Machine-learning estimates, not calculations

HoTl (110) deposited on Cu6Sn5 (001); estimated r2SCAN+rVV10; work of separation: 2.27 J/m²
Pmmn TaNi3(010) on P213 FeSi(100); estimated r2SCAN+rVV10 (remark: this method failed a lab check: work of separation); work of separation: 5.23 J/m²